Surrogate-model predictions

monoclinic HfO2 [P21/c], Ti on Hf's site next to interstitial Mn by ML-estimated HSE06 (remark: shallow levels aren't counted) → transition level ε(1+/0) measured from the VBM 3.35 eV